These calculated values have been blurred a little, so none is exact.

With exchange and correlation described by approximate HSE06 with spin–orbit coupling, the valence band offset Ev(GaSb) − Ev(In0.5Ga0.5As0.375Sb0.625) for the interface of GaSb with In0.5Ga0.5As0.375Sb0.625, (001) orientation, at the in-plane lattice constant of AlSb is 0.16 eV.
The value we adopt for the approximate HSE06 with spin–orbit coupling valence band offset Ev(AlP) − Ev(GaAs0.25P0.75) of the interface of AlP with GaAs1−xPx (x = 0.75), (001) orientation, at the in-plane lattice constant of GaP is -0.8 eV.
Here the valence band offset Ev(GaN) − Ev(AlN) for the interface of GaN with AlN, (0001) orientation, at the in-plane lattice constant of AlN (remark: this method failed a lab check: barrier for holes) is given by approximate HSE06 with spin–orbit coupling as about 0.82 eV.
Turning to the interface of Ge with Hg0.5Zn0.5S0.875Se0.125, (110) orientation, at the in-plane lattice constant of GaAs, the approximate HSE06 with spin–orbit coupling valence band offset Ev(Ge) − Ev(Hg0.5Zn0.5S0.875Se0.125) amounts to 1.4 eV.
For reference, the approximate HSE06 with spin–orbit coupling valence band offset Ev(CdS0.0625Se0.9375) − Ev(Hg0.3125Cd0.6875Se) for the interface of CdS1−xSex (x = 0.9375) with HgxCd1−xSe (x = 0.3125), (001) orientation, at the in-plane lattice constant of GaSb is about -0.05 eV.
